# A fitted model's guesses for real and hypothetical materials

At the ML-r2SCAN level, CaNi3Si2 (P63/mmc) shows a formation energy per atom of -0.57 eV per atom.